These calculated values have been blurred a little, so none is exact

Compound  Symmetry  Case  Functional  Remark  Result
zinc-blende InP  F-43m  Be on In's site next to Be on In's site  approximate HSE06  -  complex binding energy for total charge -2 -0.72 eV
monoclinic HfO2  -  Y-on-Hf substitution and S on the O sublattice on neighbouring sites  approximate HSE06  a level of S_O–Y_Hf may be missing  E_B (neutral) 1.11 eV
4H-SiC  -  interstitial hydrogen beside a germanium atom occupying a silicon site  approximate HSE06  -  binding energy associated with Ge_Si(0) + H_i(+1) → Ge_Si–H_i(+1) 0.15 eV
bixbyite Y2O3  -  nearest-neighbour configuration of the Y monovacancy and the Zr-on-Y substitution  approximate HSE06  -  defect-pair binding energy for Zr_Y(+1) + v_Y(-3) → Zr_Y–v_Y(-2) 0.45 eV
α-quartz SiO2  -  Si vacancy next to C occupying one Si site  approximate HSE06  C_Si–v_Si(-3) may not be converged; C_Si–v_Si can rearrange into a lower defect; v_Si(-3) may not be converged  fixed-charge binding energy (q = -3) 1.37 eV
β-Si3N4  P63/m  Si occupying one N site and one Si atom in place of a host N atom side by side  approximate HSE06  Si_N–Si_N(-4) may not be converged; some electrons of Si_N–Si_N(-4) may be the host's own  binding energy with the Fermi level at the conduction band's bottom 0.93 eV
wurtzite AlN  -  first-neighbour pair formed by the Ge-on-Al substitution and Ge occupying one Al site  approximate HSE06  -  energy released by the reaction Ge_Al(+1) + Ge_Al(+1) → Ge_Al–Ge_Al(+2) -0.71 eV
beta-Ga2O3  C2/m  C at a site normally held by O as a nearest neighbour of one Ca atom in place of a host Ga atom  approximate HSE06  -  binding energy (positive if they attract) (between neutral defects) 2.17 eV
InGaZnO4  P2/m  nearest-neighbor pair of a fluorine interstitial and lithium in place of one zinc atom, an ordered alloy  approximate HSE06  Li_Zn–F_i(+2) can rearrange into a lower defect; Li_Zn–F_i can rearrange into a lower defect; F_i(+1) can rearrange into a lower defect; F_i can rearrange into a lower defect  stabilization energy of the pair in Li_Zn(+1) + F_i(+1) → Li_Zn–F_i(+2) 0.01 eV
theta-Al2O3  -  F atom occupying an O site paired with a missing Al atom  approximate HSE06  v_Al(-3) may not be converged  binding energy at E_F = mid-gap 2.99 eV
wurtzite GaN  -  complex of substitutional Mn on the Ga sublattice and Sc on the Ga site  approximate HSE06  -  binding energy of the -1 complex -0.23 eV
hafnon, HfSiO4  -  N on the O site paired with Y replacing a Hf atom  approximate HSE06  N_O–Y_Hf(+4) may not be converged; the host may rearrange around N_O–Y_Hf(+4); N_O(+5) may not be converged; the host may rearrange around N_O(+5)  binding energy for E_F pinned at the valence band's top 1.36 eV
litharge-type SnO  -  F_O substitutional defect paired with the O monovacancy at nearest-neighbour distance  approximate HSE06  -  binding energy (positive if they attract) (Fermi level at mid-gap) 0.05 eV
2H-MoS2  P63/mmc  F on S's site next to N on S's site  approximate HSE06  -  stabilization energy of the pair in F_S(+1) + N_S(-1) → F_S–N_S(0) 1.56 eV
germanium  -  C substituting for Ge with a vacancy on the Ge sublattice as its nearest neighbour  approximate HSE06  -  fixed-charge binding energy for C_Ge(0) + v_Ge(-1) → C_Ge–v_Ge(-1) 0.56 eV
rock-salt MgO  -  fluorine atom occupying an oxygen site beside an aluminum atom occupying a magnesium site  approximate HSE06  -  binding energy (positive if they attract) (Al_Mg(+1) + F_O(+1) → Al_Mg–F_O(+2)) -0.8 eV